ML-r2SCAN+rVV10 predicts that P63/mmc NbSe2(0001) on I-42d CuGaSe2(110) (remark: this method failed a lab check) has a work of separation of 0.28 J/m².

ML-r2SCAN+rVV10 predicts that Zr₅Ge₃ (101̄0) [P6₃/mcm] grown on LaGaO₃ (001) [Pnma] (remark: this method failed a lab check) has a work of separation of 2.93 J/m².

ML-r2SCAN+rVV10 gives R-3c Al2O3(0001) on Fm-3m K2S(111), fit 2 (remark: this method failed a lab check) a work of separation of 1.35 J/m².

ML-r2SCAN+rVV10 predicts that Al₂O₃ (112̄3) [R3̄c] grown on As₂Se₃ (010) [P2₁/c] (remark: this method failed a lab check) has a work of separation of 0.54 J/m².

ML-r2SCAN+rVV10 predicts that Pt (100) [Fm3̄m] grown on AuSn (101̄0) [P6₃/mmc] (remark: this method failed a lab check) has a work of separation of 3.19 J/m².

ML-r2SCAN+rVV10 gives PbSe (111) [Fm3̄m] grown on SnS₂ (0001) [P3̄m1] (remark: this method failed a lab check) a work of separation of 0.26 J/m².

ML-r2SCAN+rVV10 predicts that MgTe (112̄0) [P6₃mc] grown on Sr₂Sn (100) [Pnma] (remark: this method failed a lab check) has a work of separation of 0.83 J/m².

ML-r2SCAN+rVV10 gives Pd₂Si (112̄1) [P6̄2m] grown on CaAg (010) [Cmcm] (remark: this method failed a lab check) a work of separation of 2.06 J/m².

ML-r2SCAN+rVV10 gives NiF₂ (100) [P4₂/mnm] grown on HgCdO₂ (111̄) [C2/m] (remark: this method failed a lab check) a work of separation of 0.81 J/m².

ML-r2SCAN+rVV10 gives Y₃TaO₇ (100) [C222₁] grown on KGa₃ (110) [I4̄m2] (remark: this method failed a lab check) a work of separation of 1.14 J/m².

ML-r2SCAN+rVV10 gives RbHoS₂ (101̄4) [R3̄m] grown on ZrGeTe₄ (010) [Cmc2₁] (remark: this method failed a lab check) a work of separation of 0.29 J/m².

ML-r2SCAN+rVV10 gives YGe₃ (001) [Cmcm] grown on AlP (110) [F4̄3m] (remark: this method failed a lab check) a work of separation of 1.13 J/m².

ML-r2SCAN+rVV10 gives Ba₃As₂O₈ (011̄2) [R3̄m] grown on BeSe (110) [F4̄3m] (remark: this method failed a lab check) a work of separation of 0.90 J/m².

ML-r2SCAN+rVV10 predicts that PbS (100) [Fm3̄m] grown on MoSe₂ (0001) [P6₃/mmc], lattice match 2 (remark: this method failed a lab check) has a work of separation of 0.38 J/m².

ML-r2SCAN+rVV10 gives ZrRh₃ (110) [Pm3̄m] grown on Cu₂CdSiS₄ (110) [Pmn2₁] (remark: this method failed a lab check) a work of separation of 2.12 J/m².

ML-r2SCAN+rVV10 gives Si₃Ge (112) [P4̄m2] [diamond structure (110)] grown on KErTe₂ (101̄4) [R3̄m] (remark: this method failed a lab check) a work of separation of 0.71 J/m².

ML-r2SCAN+rVV10 predicts that I4/mmm Sr2TiO4(001) on Cmcm AgCuS(110), fit 2 (remark: this method failed a lab check) has a work of separation of 0.87 J/m².

ML-r2SCAN+rVV10 gives Nb₃Se₄ (101̄0) [P6₃/m] grown on TaO₂ (100) [P4₂/mnm] (remark: this method failed a lab check) a work of separation of 1.20 J/m².

ML-r2SCAN+rVV10 predicts that ZrTe₃ (001) [P2₁/m] grown on BaTiO₃ (210) [P4mm] (remark: this method failed a lab check) has a work of separation of 0.45 J/m².

ML-r2SCAN+rVV10 predicts that YGa₂ (0001) [P6/mmm] grown on LaB₆ (111) [Pm3̄m] (remark: this method failed a lab check) has a work of separation of 2.19 J/m².

ML-r2SCAN+rVV10 gives GdNbO₄ (110) [C2/c] grown on HgCdO₂ (111̄) [C2/m] (remark: this method failed a lab check) a work of separation of 1.15 J/m².

ML-r2SCAN+rVV10 predicts that KSmS₂ (101̄4) [R3̄m] grown on RuAl₂ (101) [Fddd] (remark: this method failed a lab check) has a work of separation of 1.01 J/m².

ML-r2SCAN+rVV10 gives GeS (001) [Pnma] grown on CuS₂ (110) [Pa3̄] (remark: this method failed a lab check) a work of separation of 0.54 J/m².

ML-r2SCAN+rVV10 gives CuAl₂ (110) [I4/mcm] grown on Bi (011̄2) [R3̄m], lattice match 2 (remark: this method failed a lab check) a work of separation of 1.04 J/m².

ML-r2SCAN+rVV10 predicts that Pr (0001) [P6₃/mmc] grown on MoSi₂ (101) [I4/mmm] (remark: this method failed a lab check) has a work of separation of 3.23 J/m².

ML-r2SCAN+rVV10 predicts that InAs (110) [F4̄3m] grown on TlF (100) [Pbcm] (remark: this method failed a lab check) has a work of separation of 0.25 J/m².

ML-r2SCAN+rVV10 gives V₂C (010) [Pbcn] grown on Bi₂OS₂ (001) [P4/nmm] (remark: this method failed a lab check) a work of separation of 2.91 J/m².

ML-r2SCAN+rVV10 gives CaO₂ (001) [I4/mmm] grown on LaAlO₃ (110) [Pm3̄m] (remark: this method failed a lab check) a work of separation of 0.77 J/m².

ML-r2SCAN+rVV10 predicts that SrSe (100) [Fm3̄m] grown on ScNiBi (110) [F4̄3m] (remark: this method failed a lab check) has a work of separation of 0.79 J/m².

ML-r2SCAN+rVV10 predicts that Nd₂O₂Se (0001) [P3̄m1] grown on KLuS₂ (0001) [R3̄m] (remark: this method failed a lab check) has a work of separation of 0.23 J/m².

ML-r2SCAN+rVV10 gives F-43m ZnS(111)A on Fd-3m Si(100), fit 2 (remark: this method failed a lab check) a work of separation of 1.59 J/m².

ML-r2SCAN+rVV10 gives Nb₄N₅ (001) [I4/m] grown on Cu₂CdSnTe₄ (001) [I4̄2m] (remark: this method failed a lab check) a work of separation of 0.93 J/m².